Estimated by a model fitted to DFT

{"formula": "Ta₂C(0001) with a WB(001) overlayer", "xc": "estimated r²SCAN+rVV10", "work of interfacial separation [J/m2]": 5.94}
{"formula": "Fe(111) with a CoSn₂(110) overlayer", "xc": "estimated r²SCAN+rVV10", "work of interfacial separation [J/m2]": 3.27}
{"formula": "LiC(101) with a FeNi(101) overlayer", "xc": "estimated r²SCAN+rVV10", "remark": "this method failed a lab check: work of separation", "work of interfacial separation [J/m2]": 1.88}
{"formula": "P63/mmc Hf2S(0001) on Fm-3m Au(111)", "xc": "estimated r²SCAN+rVV10", "work of interfacial separation [J/m2]": 3.93}